Machine-learning estimates (not first-principles results).

With ML-r²SCAN, we obtain for MoBrClO in #47 a resistivity ρ at 300 K of 34 μΩ-cm.
With ML-r²SCAN, we obtain for Au2Mg2Ba in #5 a resistivity ρ at 300 K of 33 μΩ-cm.
Calculations on LaSr3Si8 in #35 with ML-r²SCAN yield a resistivity ρ at 300 K of 55 μΩ-cm.
Calculations on Zn18Sc12Mg9Y4Ba in #166 with ML-GGA-PBEsol yield a resistivity ρ at 300 K of 71 μΩ-cm.
Calculations on Au2Cu in #164 with ML-PBEsol+SOC yield a resistivity ρ at 300 K of 4.5 μΩ-cm.
Calculations on Zr3Sb6Mo3S4 in R3m with ML-r²SCAN yield a resistivity ρ at 300 K of 105 μΩ-cm.
Calculations on Sn14Ga2Dy in #216 with ML-r²SCAN yield a resistivity ρ at 300 K of 98 μΩ-cm.
With ML-r²SCAN, we obtain for Sc6O2S in #12 a resistivity ρ at 300 K of 71 μΩ-cm.
Calculations on Sm4La12Te7Se in #71 with ML-r²SCAN yield a resistivity ρ at 300 K of 86 μΩ-cm.
With ML-r²SCAN, we obtain for Tc6YSi2 in #139 a resistivity ρ at 300 K of 44 μΩ-cm.
With ML-r²SCAN, we obtain for Y4Pd12Ga in Im-3m a resistivity ρ at 300 K of 15 μΩ-cm.
Calculations on NaCl-type praseodymium phosphide with ML-r²SCAN yield a resistivity ρ at 300 K of 39 μΩ-cm.
With ML-r²SCAN, we obtain for Mg5Y3 in #63 a resistivity ρ at 300 K of 48 μΩ-cm.
With ML-r²SCAN, we obtain for NiZrP in #62 a resistivity ρ at 300 K of 66 μΩ-cm.
Calculations on PdV4S8 in P63/mmc with ML-GGA-PBEsol yield a resistivity ρ at 300 K of 118 μΩ-cm.
Calculations on Ga2Be2Yb in #164 with ML-r²SCAN yield a resistivity ρ at 300 K of 15 μΩ-cm.
With ML-r²SCAN, we obtain for Ta3B2OsPt5 in R3m a resistivity ρ at 300 K of 73 μΩ-cm.
Calculations on Bi4In4Au3 in #71 with ML-r²SCAN yield a resistivity ρ at 300 K of 47 μΩ-cm.
Calculations on IrRu2GaS2 in P63/mmc with ML-r²SCAN yield a resistivity ρ at 300 K of 57 μΩ-cm.
Calculations on Cu4Mn in #87 with ML-GGA-PBEsol yield a resistivity ρ at 300 K of 4.4 μΩ-cm.
With ML-PBEsol+SOC, we obtain for Th2B4AsCN4 in #139 a resistivity ρ at 300 K of 25 μΩ-cm.
Calculations on Ni2CaSi in #59 with ML-r²SCAN yield a resistivity ρ at 300 K of 11 μΩ-cm.
Calculations on TaPt3Cu in P6/mmm with ML-r²SCAN yield a resistivity ρ at 300 K of 21 μΩ-cm.
Calculations on AuNi4Sn in #51 with ML-r²SCAN yield a resistivity ρ at 300 K of 14 μΩ-cm.
Calculations on HoNbGe in P42/mcm with ML-r²SCAN yield a resistivity ρ at 300 K of 33 μΩ-cm.
With ML-GGA-PBEsol, we obtain for ScPt2 in I41/amd a resistivity ρ at 300 K of 15 μΩ-cm.
Calculations on InCa2Si in #11 with ML-r²SCAN yield a resistivity ρ at 300 K of 66 μΩ-cm.
Calculations on Cu2GaMgBa2Cs2 in #82 with ML-r²SCAN yield a resistivity ρ at 300 K of 91 μΩ-cm.
With ML-r²SCAN, we obtain for Co2MgGe in #194 a resistivity ρ at 300 K of 34 μΩ-cm.
With ML-r²SCAN, we obtain for Dy2Nd3Ge3N in #9 a resistivity ρ at 300 K of 151 μΩ-cm.
Calculations on CaTh2Sb6Ru2Au3 in #166 with ML-PBEsol+SOC yield a resistivity ρ at 300 K of 86 μΩ-cm.
Calculations on Hf2Co2Pt in P4/mbm with ML-r²SCAN yield a resistivity ρ at 300 K of 43 μΩ-cm.